Estimates, from a fitted model

# ML-estimated volume per atom V₀ [Å³]
CaTe0.8S0.2O4 | 13.48
FeSnPt2 | 15.65
NaAsH3C2N3O4 [P2_1/c] | 11.00
Ti3Pr3Sb5O18 | 14.38
Mn2N2O7 | 11.96
SrFe2P2S8F2 | 21.0
AlNi2BSe5 | 19.21
MgBi2Ir2WO11 | 12.39
K2Zn3Ge2Se8 | 27.0
Y2Rh3Si [R-3m] | 17.21
Hg3Tl2Se6 | 27.7
Sr4MnGa2S6F4 | 19.57
CeAgSe2 | 25.0
KNa2BiO3 | 17.56
Sr2EuCl7 | 26.9
CsH2IC3O3 | 16.76
Sr3Sb6N8O6 | 16.48
TaH8N2OF5 | 8.81
Cu3Ru2N2O10 | 11.04
RbFeRh2Br2O4 | 19.35
CaP2H8C2Se2O4 | 13.15
NaAuS1.94V0.06O8 [P2_1/c] | 13.75
Ba3Ca4Fe3O9F5 | 14.32
Cu0.635Ga0.366Al0.244Ge0.38S2 | 19.62